Learned estimates of DFT results for materials that may not exist.

* Lu2Y2C3 [C2], Al on C's site: ML-r²SCAN with HSE06 band edges (remark: further charges may be stable) charge-state transition level (-/0) referenced to the VBM 0.3 eV
* ZnSe(110)/BaTe2(112): ML-r²SCAN+rVV10 (remark: this method failed a lab check) separation work 0.5 J m-2
* orthorhombic Er2ThS5 [Pnma, orthorhombic]: ML-DFT-HSE06 (remark: 4f levels left out) predicted VBM–CBM gap 2.2 eV
* amorphous 53.4HfO2–33PbO–13.6Nb2O5 (mol%): ML-r²SCAN+rVV10 (remark: a learned potential made the glass) mass per unit volume 7.8 g/cc
* amorphous Ga56Sn44 oxide: ML-DFT-r2SCAN (remark: a learned potential made the glass) ε(0) 13
* triclinic LaBiMg6O9 [P-1, triclinic]: ML-DFT-r2SCAN ε_inf 4.0
* a-Sb10Ge4S40Te46: ML-r²SCAN+rVV10 (remark: a learned potential made the glass) energy of formation from the elements 0.0 eV atom⁻¹
* monolayer BiOCl on Mo(111): ML-r²SCAN+rVV10 with HSE06 band edges (remark: this method failed a lab check) Schottky barrier to the conduction band -0.6 eV